Rough figures, taken from calculations and perturbed at random

[approximate HSE06] β-Si3N4, nearest-neighbor pair of interstitial O and Mg substituting for Si (remark: Mg_Si–O_i(0) can rearrange into a lower defect; Mg_Si–O_i can rearrange into a lower defect): transition level for 0/-1 relative to the VBM = 0.78 eV
[approximate HSE06] wurtzite BeO, Li substituting for Be directly beside the F_O substitutional defect: transition level above valence band (0/-2) = 8.7 eV
[approximate HSE06] wurtzite GaN, Mn on the Ga sublattice and C occupying one N site side by side: thermodynamic +1/0 level above the valence band = 0.96 eV
[approximate HSE06] polar orthorhombic HfO2, In replacing a Hf atom (remark: the host may rearrange around In_Hf(+1)): +1/0 thermodynamic level (from VBM) = 0.17 eV
[approximate HSE06] bixbyite Y2O3, Ge-on-Y substitution as a nearest neighbour of substitutional Al on the Y site (remark: the host may rearrange around Al_Y–Ge_Y(+3)): binding energy (attraction positive) for Al_Y(+2) + Ge_Y(+1) → Al_Y–Ge_Y(+3) = 0.43 eV
[approximate HSE06] cubic CdTe, silver in place of one cadmium atom paired with a cadmium vacancy (remark: Ag_Cd–v_Cd can rearrange into a lower defect): association energy for Ag_Cd(0) + v_Cd(0) → Ag_Cd–v_Cd(0) = 0.05 eV
[approximate HSE06] Si-I, In on Si's site next to interstitial H: binding energy for In_Si(-1) + H_i(+1) → In_Si–H_i(0) = 1.39 eV
[approximate r2SCAN] La2O3 in P-3m1, migration of interstitial Ag, hexagonal, charge +1: energy barrier for diffusion (excluding formation) (within the (0 0 1) plane) = 0.62 eV
[approximate HSE06] β-Ga2O3, Sn on the Ga site next to Zn at a Ga site: fixed-charge binding energy (q = 0) = 0.17 eV
[approximate HSE06] cubic Sc2O3 in Ia-3, N_O-H_i pair (remark: N_O–H_i(+5) may not be converged): binding energy (positive if they attract) (Fermi level at the host's own trapped hole's level) = -1.22 eV
[approximate HSE06] InGaZnO4 in P2/m, nearest-neighbour configuration of N on the O sublattice and substitutional N on the O site, an ordered alloy: binding energy of the complex formed via N_O(-1) + N_O(0) → N_O–N_O(-1) = 0.05 eV
[approximate HSE06] diamond (C), P replacing a C atom paired with S replacing a C atom: +1/-1 thermodynamic level (from VBM) = 3.65 eV